Neural-network predictions for known or invented materials (not calculations)

(10-13) NbLaBaO5 surface (space group P63/mmc) | ML-r²SCAN+rVV10 | VBM depth below vacuum: 5.4 eV
Ge2WO6 (space group C2/c), (11-1) surface | ML-r²SCAN+U | VBM depth below vacuum: 6.4 eV
(111) Co3Ti3Cs2B2O13 surface (space group Fmm2) | ML-r²SCAN+U+rVV10 | VBM depth below vacuum: 4.1 eV
(0001) NiCsPO4 surface (space group R-3) | ML-r²SCAN+U | VBM depth below vacuum: 3.8 eV
(110) SrGeAs2 surface (space group I-42d) | ML-r²SCAN+rVV10 | VBM depth below vacuum: 4.0 eV
(010) CaMgAs2O7 surface (space group P21/c) | ML-r²SCAN+U | VBM depth below vacuum: 7.6 eV
PdS2 (space group Pbca), (001) surface | ML-r²SCAN+rVV10 | VBM depth below vacuum: 5.1 eV
(102) Ga2BeGeAs4 surface (space group I-42m) | ML-DFT-r2SCAN | VBM depth below vacuum: 5.2 eV
(110) Zn2HgTe2Se surface (space group Cmc21) | ML-r²SCAN+rVV10 | VBM depth below vacuum: 5.5 eV
(11-20) Ga3AlY2O9 surface (space group P63cm) | ML-DFT-r2SCAN | VBM depth below vacuum: 6.3 eV
(100) Nb3GaN6 surface (space group Pnma) | ML-DFT-PBEsol | VBM depth below vacuum: 5.8 eV
Y2O2Se (space group P-3m1), (01-11) surface | ML-r²SCAN+rVV10 | VBM depth below vacuum: 5.0 eV
(001) TaCsP2 surface (space group C2/c) | ML-r²SCAN+rVV10 | VBM depth below vacuum: 3.7 eV
(100) Sn2CdBeP4 surface (space group I-4) | ML-r²SCAN+rVV10 | VBM depth below vacuum: 5.3 eV
(2-1-12) BaSiTeO6 surface (space group P312) | ML-r²SCAN+rVV10 | VBM depth below vacuum: 6.3 eV
(001) MoK2O4 surface (space group C2/m) | ML-DFT-r2SCAN | VBM depth below vacuum: 7.0 eV
CsGdBeTe3 (space group Cmcm), (130) surface | ML-r²SCAN+rVV10 | VBM depth below vacuum: 4.7 eV
Sr2NdNbO6 (space group P21/c), (100) surface | ML-DFT-r2SCAN (remark: 4f levels left out) | VBM depth below vacuum: 5.4 eV
ZnP4O11 (space group P21/c), (010) surface | ML-r²SCAN+rVV10 | VBM depth below vacuum: 8.9 eV
LaLiO2 (space group P21/c), (11-1) surface | ML-DFT-r2SCAN | VBM depth below vacuum: 4.5 eV
Cu2BeSiS4 (space group I-42m), (103) surface | ML-r²SCAN+rVV10 | VBM depth below vacuum: 5.4 eV
(131) BeK2SiS4 surface (space group Fddd) | ML-DFT-r2SCAN | VBM depth below vacuum: 5.1 eV
Mg2Al2O5 (space group C2/m), (100) surface | ML-DFT-r2SCAN | VBM depth below vacuum: 6.2 eV
(0001) Hf2MgSrO6 surface (space group R-3) | ML-DFT-r2SCAN | VBM depth below vacuum: 4.9 eV
PbZrO4 (space group I41md), (100) surface | ML-DFT-r2SCAN | VBM depth below vacuum: 7.4 eV
(011) W2BiLaO9 surface (space group C2/c) | ML-DFT-r2SCAN | VBM depth below vacuum: 7.2 eV
(100) Fe4Sc2O9 surface (space group Pbam) | ML-DFT-r2SCAN | VBM depth below vacuum: 5.4 eV
(0001) Ca2H3I surface (space group P-3m1) | ML-r²SCAN+rVV10 | VBM depth below vacuum: 5.3 eV
(041) Al2SiO5 surface (space group Pbam) | ML-DFT-r2SCAN | VBM depth below vacuum: 7.4 eV
BaB2C2 (space group I4/mcm), (101) surface | ML-DFT-r2SCAN | VBM depth below vacuum: 3.2 eV
(211) anti-bixbyite Mg3N2 surface | ML-r²SCAN+rVV10 | VBM depth below vacuum: 3.7 eV
(100) V2Bi4NaKO12 surface (space group P1) | ML-r²SCAN+rVV10 | VBM depth below vacuum: 6.4 eV